Learned estimates of DFT results for known or invented materials (not simulated directly):

[ML-r2SCAN+rVV10] Rb2Y9In5BiTe18 [Cm]: E_f = -1.27 eV per atom